- Zr$_{3}$Fe$_{8}$Ga (space group P3m1, No. 156): ML-r²SCAN r2SCAN plasma frequency 2.2 eV